Output of a DFT surrogate for known or invented materials.

## Ca in Ti at 900 K
ML-r²SCAN results
free energy of segregation to grain boundaries: -0.3 eV